Task: estimate the ML-r2SCAN+rVV10 result for P1 Sb2 Se8 Si2 (space group C2/m, #12) (at 300 K).
Answer: isotopically pure lattice thermal conductivity 1.0 W m-1 K-1

Task: estimate the ML-r2SCAN+rVV10 result for Ba2 O15 V5 Zr1 (space group P2_1/c, #14) (at 300 K).
Answer: isotopically pure lattice thermal conductivity 1.3 W m-1 K-1

Task: estimate the ML-r2SCAN+U result for BaCo2V2O8 (space group I41/acd) (at 300 K).
Answer: isotopically pure lattice thermal conductivity 2.5 W m-1 K-1

Q: What does ML-DFT-r2SCAN give for Li3InPdF9 (space group Pban) (at 300 K)?
A: The isotopically pure lattice thermal conductivity is 2.0 W m-1 K-1.

Q: What does ML-r2SCAN+rVV10 give for P2 Sn1 Te1 Zn2 (space group I-4m2, #119) (at 300 K)?
A: The isotopically pure lattice thermal conductivity is 21 W m-1 K-1.

Q: What does ML-DFT-r2SCAN give for SnSiAs2 (space group P3m1) (temperature: 300)?
A: The isotope-pure κph at room temperature, averaged over directions (BTE, r2SCAN) is 18 W m-1 K-1.

Task: estimate the ML-r2SCAN+U result for Rb3Li2Mn2MoO8 (space group P21) (at 300 K).
Answer: isotopically pure lattice thermal conductivity 1.1 W m-1 K-1

Q: What does ML-r2SCAN+rVV10 give for Ba3Al2Se6 (space group C2/c) (at 300 K)?
A: The isotopically pure lattice thermal conductivity is 0.8 W m-1 K-1.

Task: estimate the ML-DFT-r2SCAN result for Ca1 Ni2 Sb2 Ti1 (space group I-42d, #122) (temperature: 300).
Answer: isotope-pure κph at room temperature, averaged over directions (BTE, r2SCAN) 5 W m-1 K-1

Q: What does ML-DFT-r2SCAN give for Cs1 H3 Mg1 (space group P6_3/mmc, #194) (temperature: 300)?
A: The isotope-pure κph at room temperature, averaged over directions (BTE, r2SCAN) is 6 W m-1 K-1.

Task: estimate the ML-DFT-r2SCAN result for As3 P11 (space group Cm, #8).
Answer: isotope-pure κph at room temperature, averaged over directions (BTE, r2SCAN) 13 W m-1 K-1

Q: What does ML-r2SCAN+U give for Fe1 Ge4 Mn2 O11 (space group C2/c, #15) (at 300 K)?
A: The isotopically pure lattice thermal conductivity is 6 W m-1 K-1.

Task: estimate the ML-DFT-r2SCAN result for Ga1 Gd1 La2 O6 (space group P2_1/c, #14) (at 300 K).
Answer: isotopically pure lattice thermal conductivity 3.1 W m-1 K-1

Task: estimate the ML-DFT-r2SCAN result for N2 S1 Ti2 (space group P-3m1, #164) (at 300 K).
Answer: isotopically pure lattice thermal conductivity 12 W m-1 K-1

Q: What does ML-r2SCAN+U give for Ge1 Li2 Mn2 O5 (space group Cmc2_1, #36) (at 300 K)?
A: The isotopically pure lattice thermal conductivity is 7 W m-1 K-1.

Q: What does ML-r2SCAN+rVV10 give for Br1 In1 K6 Te4 (space group P6_3mc, #186) (at 300 K)?
A: The isotopically pure lattice thermal conductivity is 0.4 W m-1 K-1.